# Surrogate-model predictions

- carbon(111) (diamond structure) covered by cobalt(0001): ML-r2SCAN+rVV10 (remark: this method failed a lab check) work of separation 2.08 J/m²